Estimated by a model fitted to DFT

formula	method	remark	work of separation [J/m²]
Pnnm CuSe2(010) on R-3m Bi(01-12)	surrogate r2SCAN+rVV10	-	0.42
Pnma Ca3SiO(100)/C2/m MgV2O6(001) stack	surrogate r2SCAN+rVV10	-	1.91
Pm-3m MgAg(110) on P4/nmm SrHCl(001)	surrogate r2SCAN+rVV10	this method failed a lab check: work of separation	0.28
Au(001) bonded to NaTaO3(001)	surrogate r2SCAN+rVV10	this method failed a lab check: a work of adhesion's change between two substrates	0.67
P4/nmm ZrSiSe(001) on P42/mnm IrO2(100)	surrogate r2SCAN+rVV10	-	0.88
I4/mcm Mo2B(211)/Pm-3m BaSnO3(100) stack	surrogate r2SCAN+rVV10	this method failed a lab check: work of separation	2.54
Fd-3m ZrW2(100)/Fm-3m CaO(100) stack	surrogate r2SCAN+rVV10	this method failed a lab check: work of separation	1.43
P6_3/mcm Sc5Ge3(10-10)/P4mm BaTiO3(100) stack	surrogate r2SCAN+rVV10	this method failed a lab check: work of separation	2.67
P6/mmm MgB2(10-11)/Pm-3m NbO(100) stack	surrogate r2SCAN+rVV10	-	3.45
Fm-3m ScS(100) on P4/nmm BiOF(001)	surrogate r2SCAN+rVV10	this method failed a lab check: work of separation	1.36
R-3c Ti2O3(01-12)/P-6m2 MoP(0001) stack	surrogate r2SCAN+rVV10	-	3.23
P-3m1 La2O3(01-11)/F-43m CuCl(100) stack	surrogate r2SCAN+rVV10	-	0.84